ML-r2SCAN+rVV10 gives Y₁₂SiGeS₅N₅ (Cmmm) a smallest eigenvalue of the unscreened plasma frequency tensor of 2.2 eV.
ML-r2SCAN gives ZnMgGa4 (C2/m) a smallest eigenvalue of the unscreened plasma frequency tensor of 7.9 eV.
ML-r2SCAN gives SrRh₂Zn₉ (R3̄m) a smallest eigenvalue of the unscreened plasma frequency tensor of 2.9 eV.
ML-r2SCAN predicts that CaPd₂GaSn (P4/nmm) has a smallest eigenvalue of the unscreened plasma frequency tensor of 4.3 eV.
ML-r2SCAN+rVV10 predicts that SrZrHf (P4/nmm) has a smallest eigenvalue of the unscreened plasma frequency tensor of 1.4 eV.
ML-r2SCAN gives RaAg2Zn3 (P6/mmm) a smallest eigenvalue of the unscreened plasma frequency tensor of 5.0 eV.
ML-r2SCAN+rVV10 predicts that Sc₄Sb₂PdS₃O₄ (P6₃/mmc) has a smallest eigenvalue of the unscreened plasma frequency tensor of 0.4 eV.
ML-r2SCAN predicts that W₃V₃B₄ (Amm2) has a smallest eigenvalue of the unscreened plasma frequency tensor of 4.1 eV.
ML-r2SCAN predicts that Sc₃Ir₂Zn (P4/mmm) has a smallest eigenvalue of the unscreened plasma frequency tensor of 3.8 eV.
ML-r2SCAN predicts that Ga₃Fe₁₄Co₂Ge₃ (Pm) has a smallest eigenvalue of the unscreened plasma frequency tensor of 3.7 eV.
ML-r2SCAN predicts that MgCu2Al3 (P4/mmm) has a smallest eigenvalue of the unscreened plasma frequency tensor of 6.5 eV.
ML-r2SCAN predicts that Mo₅NiLa₄ (P4/mmm) has a smallest eigenvalue of the unscreened plasma frequency tensor of 2.0 eV.
ML-r2SCAN predicts that La₂Cu₂Si (Immm) has a smallest eigenvalue of the unscreened plasma frequency tensor of 3.0 eV.
ML-r2SCAN gives Sc3Nb8Rh8Au (C2/c) a smallest eigenvalue of the unscreened plasma frequency tensor of 2.0 eV.
ML-r2SCAN gives WNiCu2 (P-3) a smallest eigenvalue of the unscreened plasma frequency tensor of 3.2 eV.
ML-r2SCAN predicts that Tb₂PbTe (I4₁/amd) has a smallest eigenvalue of the unscreened plasma frequency tensor of 2.0 eV.
ML-r2SCAN gives TaMo₇N₁₂ (Cm) a smallest eigenvalue of the unscreened plasma frequency tensor of 1.0 eV.
ML-r2SCAN predicts that La₂ScGe₂MoC (C2/m) has a smallest eigenvalue of the unscreened plasma frequency tensor of 1.7 eV.
ML-r2SCAN predicts that SmRu3Si2 (P6/mmm) has a smallest eigenvalue of the unscreened plasma frequency tensor of 3.2 eV.
ML-r2SCAN gives Ga₂ZrZn₉ (R3̄m) a smallest eigenvalue of the unscreened plasma frequency tensor of 3.9 eV.
ML-r2SCAN predicts that ScMnV₈Mo₁₀ (P4/mmm) has a smallest eigenvalue of the unscreened plasma frequency tensor of 3.9 eV.
ML-r2SCAN gives SrCa2Ag6 (P6/mmm) a smallest eigenvalue of the unscreened plasma frequency tensor of 4.6 eV.
ML-r2SCAN predicts that Ti₂Mn₇TeSe₉ (P3̄) has a smallest eigenvalue of the unscreened plasma frequency tensor of 0.5 eV.
ML-r2SCAN predicts that Ca₈Pd₂Zn₃ (Cmmm) has a smallest eigenvalue of the unscreened plasma frequency tensor of 2.9 eV.
ML-r2SCAN gives Hf2Au9Ga (P4/mmm) a smallest eigenvalue of the unscreened plasma frequency tensor of 3.4 eV.
ML-r2SCAN predicts that SrZr₂Rh₉ (R3̄m) has a smallest eigenvalue of the unscreened plasma frequency tensor of 3.3 eV.
ML-r2SCAN gives YCuGe3 (P2/m) a smallest eigenvalue of the unscreened plasma frequency tensor of 2.1 eV.
ML-r2SCAN gives GaZr₄N₃ (P6₃/mmc) a smallest eigenvalue of the unscreened plasma frequency tensor of 2.7 eV.
ML-r2SCAN predicts that Li₆Cu₅Ni₉ (P4₁22) has a smallest eigenvalue of the unscreened plasma frequency tensor of 3.5 eV.
ML-r2SCAN predicts that Ag₇Zn₅In (Imm2) has a smallest eigenvalue of the unscreened plasma frequency tensor of 5.5 eV.
ML-r2SCAN predicts that SrNi₄BiAs₂ (P4/mmm) has a smallest eigenvalue of the unscreened plasma frequency tensor of 2.6 eV.
ML-r2SCAN gives Ni₃Ga (Pmm2) a smallest eigenvalue of the unscreened plasma frequency tensor of 3.7 eV.